Estimates, from a fitted model

For each compound: ML-estimated Debye temperature [K]; ML-estimated bulk modulus B [gigapascals]; ML-estimated tensile modulus [GPa]
In2Li2S4Te3Tl2 169, 27.9, 34.1
La3Sn4Pt4 217, 107, 95
RbSr2 104, 7.1, 7.2
La0.4Y1.6Ag7 216, 84, 78
Cr2Li 433, 80, 102
AsNiY 332, 104, 139
C2Sc 536, 125, 149
CaTlCu4 249, 86, 89
Ni2.15I0.75Pd4.25La2 229, 96, 105
PrZnSi 357, 81, 139
Ni4PbSc 306, 147, 150
HoOs2 270, 225, 214
Ru2Ti 372, 247, 214
Pt0.92Rh0.08SiTa 302, 241, 223
Ba0.9K0.1Co2As2 (space group I4/mmm) 291, 65, 100
C0.8N0.2 639, 56, 117